Output of a DFT surrogate for real and hypothetical materials (not first-principles results)

crystal  space group  case  method  remark  charge-state transition level (+/0) referenced to the VBM [eV]
ordered Cd0.25Zn0.75S  P-43m  Al on the Zn site  ML-DD-RSH-CAM  further charges may be stable  3.59
NbS3  P21/c  Ta on S's site  ML-DD-RSH-CAM  further charges may be stable  0.66
In2AlN3 (indium aluminum nitride)  Cmc21  O on the N site  ML-HSE06  further charges may be stable  2.06
Li4Ca2MgSi2N6  C2/m  Au on Si's site  ML-DD-RSH-CAM  further charges may be stable  1.77
ZnInAlO4 (zinc indium aluminum oxide)  Cmcm  Sn on the In site  ML-HSE06  further charges may be stable  3.33
CuRhO2 (copper rhodium oxide)  R-3m  Sr on the Cu site  ML-HSE06  further charges may be stable  2.25
Ag3NbS4 (silver niobium sulfide)  P-43m  antisite Nb on the Ag sublattice  ML-DD-RSH-CAM  further charges may be stable  1.23
Si2BC2P  Cmc21  N on C's site  ML-r2SCAN with HSE06 band edges  further charges may be stable  2.24
C3H7NO  P-1  O self-interstitial  ML-HSE06  further charges may be stable  0.63
CuScO2  R-3m  Mg on Cu's site  ML-HSE06  further charges may be stable  2.63
MoTmO4F  C2/m  W on the O site  ML-HSE06  further charges may be stable; 4f levels left out  4.23
NaSrSnSe (sodium strontium tin selenide)  F-43m  antisite Sr on the Sn sublattice  ML-HSE06  further charges may be stable  0.29
CaIn2Se4 (calcium indium selenide)  Fddd  In self-interstitial  ML-HSE06  further charges may be stable  2.48
LaPtO2 (lanthanum platinum oxide)  R-3m  O vacancy  ML-r2SCAN with HSE06 band edges  further charges may be stable  0.77
Ge2SiS4  P21/c  N on the S site  ML-HSE06  further charges may be stable  0.59
RbAgSe4 (rubidium silver selenide)  P212121  H on the Se site  ML-r2SCAN+rVV10 with HSE06 band edges  further charges may be stable  0.55
TiS3 (titanium sulfide)  P21/m  F on the S site  ML-DD-RSH-CAM  further charges may be stable  0.98
RuPS  P21/c  Br on the S site  ML-r2SCAN with HSE06 band edges  further charges may be stable  0.72
Sr2Zn2Cd3Te7 (strontium zinc cadmium telluride)  P-1  vanadium on the Zn site  ML-DD-RSH-CAM  further charges may be stable  0.73
CuGaO2 (copper gallium oxide)  P63/mmc  antisite Ga on the Cu sublattice  ML-r2SCAN with HSE06 band edges  further charges may be stable  1.22
Rb2S2  P-62m  F on S's site  ML-r2SCAN+rVV10 with HSE06 band edges  further charges may be stable  0.67
ordered Mg0.75Cd0.25Te  P-43m  antisite Te on the Cd sublattice  ML-r2SCAN+rVV10 with HSE06 band edges  further charges may be stable  0.80
Ra2GdAg5S6  C2/m  interstitial H  ML-r2SCAN with HSE06 band edges  further charges may be stable  1.47
BaSr3O4  Cmmm  La on Ba's site  ML-HSE06  further charges may be stable  4.20
CdGa2Te4 (cadmium gallium telluride)  I-4  antisite Te on the Cd sublattice  ML-DD-RSH-CAM  further charges may be stable  0.57
ordered Hf0.25Zr0.75O2  P1  Cl on the O site  ML-r2SCAN with HSE06 band edges  further charges may be stable  4.88
Ga2Ge2O7  Fd-3m  interstitial H  ML-DD-RSH-CAM  further charges may be stable  5.13
C12H10CrO6  P21  S on the O site  ML-r2SCAN with HSE06 band edges  further charges may be stable  0.41
TiSn6O8 (titanium tin oxide)  F-43m  O vacancy  ML-HSE06  further charges may be stable  1.12
Tm6UO12 (thulium uranium oxide)  R-3  Nb on the U site  ML-DD-RSH-CAM  further charges may be stable; 4f levels left out  1.68
CuAlSi2As4  I-4  Si vacancy  ML-HSE06  further charges may be stable  0.25
ordered Cd0.5Zn0.5O  Pna21  Cl on the O site  ML-r2SCAN with HSE06 band edges  further charges may be stable  1.57